Estimates for ideal, clean interfaces

estimated r2SCAN+rVV10 gives a ThNiSn (110) [F-43m]/rubidium fluoride (100) [Fm-3m] junction a work of separation W<sub>sep</sub> of 0.78 J m-2.

estimated r2SCAN+rVV10 predicts that a magnesium (0001) [P6<sub>3</sub>/mmc]/sodium phosphide (0001) [P6<sub>3</sub>/mmc] junction (remark: this method failed a lab check: work of separation) has a work of separation W<sub>sep</sub> of 0.45 J m-2.